# A fitted model's guesses for real and hypothetical materials (not calculations)

ML-r²SCAN shifted to the HSE06 gap gives MoPO4 in Cmcm a direct absorption onset at α = 10 μm⁻¹ of 5.01 eV.
ML-r²SCAN shifted to the HSE06 gap gives AgCu<sub>2</sub>TaSe<sub>4</sub> in #121 a direct absorption onset at α = 10 μm⁻¹ of 2.63 eV.
ML-r²SCAN shifted to the HSE06 gap predicts that KCaGeH<sub>6</sub> in #8 has a direct absorption onset at α = 10 μm⁻¹ of 4.05 eV.
ML-r²SCAN+rVV10 shifted to the HSE06 gap predicts that Cs<sub>2</sub>LiYAs<sub>2</sub> in #72 has a direct absorption onset at α = 10 μm⁻¹ of 2.69 eV.
ML-r²SCAN+U+rVV10 shifted to the HSE06 gap gives NaMoI<sub>6</sub> in #15 a direct absorption onset at α = 10 μm⁻¹ of 1.00 eV.
ML-r²SCAN+U shifted to the HSE06 gap gives H<sub>3</sub>CoO<sub>3</sub> in #2 a direct absorption onset at α = 10 μm⁻¹ of 4.15 eV.
ML-r²SCAN+U shifted to the HSE06 gap predicts that BaMoAsO<sub>6</sub> in #149 has a direct absorption onset at α = 10 μm⁻¹ of 3.34 eV.
ML-r²SCAN shifted to the HSE06 gap predicts that ZnGe2MoO8 in P2 has a direct absorption onset at α = 10 μm⁻¹ of 3.77 eV.
ML-r²SCAN shifted to the HSE06 gap gives Zn<sub>2</sub>HfO<sub>4</sub> in #61 a direct absorption onset at α = 10 μm⁻¹ of 5.47 eV.
ML-r²SCAN+rVV10 shifted to the HSE06 gap gives C<sub>11</sub>H<sub>16</sub>N<sub>2</sub>O<sub>2</sub>SiW in #2 a direct absorption onset at α = 10 μm⁻¹ of 3.25 eV.
ML-r²SCAN shifted to the HSE06 gap gives scandium(III) sulfide in #62 a direct absorption onset at α = 10 μm⁻¹ of 2.85 eV.
ML-r²SCAN+rVV10 shifted to the HSE06 gap predicts that Cd<sub>3</sub>ZnBr<sub>8</sub> in #166 has a direct absorption onset at α = 10 μm⁻¹ of 5.00 eV.
ML-r²SCAN+rVV10 shifted to the HSE06 gap gives RbLiSc<sub>2</sub>O<sub>4</sub> in #194 a direct absorption onset at α = 10 μm⁻¹ of 6.17 eV.
ML-r²SCAN shifted to the HSE06 gap predicts that PdMoGeO6 in P42nm has a direct absorption onset at α = 10 μm⁻¹ of 2.34 eV.
ML-r²SCAN+rVV10 shifted to the HSE06 gap gives B<sub>7</sub>H<sub>5</sub>Br<sub>2</sub>NO<sub>2</sub> in #2 a direct absorption onset at α = 10 μm⁻¹ of 5.17 eV.
ML-r²SCAN+U shifted to the HSE06 gap predicts that CaLaCrO4 in I4mm has a direct absorption onset at α = 10 μm⁻¹ of 5.21 eV.
ML-r²SCAN+rVV10 shifted to the HSE06 gap predicts that Ag2Se in Fm-3m has a direct absorption onset at α = 10 μm⁻¹ of 2.15 eV.
ML-r²SCAN+U shifted to the HSE06 gap gives Te<sub>2</sub>O<sub>3</sub> in #14 a direct absorption onset at α = 10 μm⁻¹ of 3.44 eV.
ML-r²SCAN shifted to the HSE06 gap gives LaIrO<sub>2</sub>(TiN<sub>2</sub>) in #8 a direct absorption onset at α = 10 μm⁻¹ of 2.55 eV.
ML-r²SCAN shifted to the HSE06 gap + SOC gives KPbLaBr6 in P-31c a direct absorption onset at α = 10 μm⁻¹ of 4.60 eV.
ML-r²SCAN+rVV10 shifted to the HSE06 gap predicts that RuOBr2 in I-43m has a direct absorption onset at α = 10 μm⁻¹ of 1.76 eV.
ML-r²SCAN+rVV10 shifted to the HSE06 gap predicts that C<sub>10</sub>H<sub>8</sub>Cl<sub>2</sub>N<sub>2</sub>Pd in #15 has a direct absorption onset at α = 10 μm⁻¹ of 3.89 eV.
ML-r²SCAN+rVV10 shifted to the HSE06 gap predicts that RbH2PoBr in Pmma has a direct absorption onset at α = 10 μm⁻¹ of 3.31 eV.
ML-r²SCAN shifted to the HSE06 gap predicts that Ba3SrY2Sb2O12 in R3 has a direct absorption onset at α = 10 μm⁻¹ of 6.57 eV.